Estimated by a model fitted to DFT

| compound | case | theory | binding energy (positive means attraction) for EF at the CBM [eV] |
|---|---|---|---|
| ZnSe | Ca_Zn–Ca_Zn complex | ML-predicted hybrid DFT (HSE06) | -0.04 |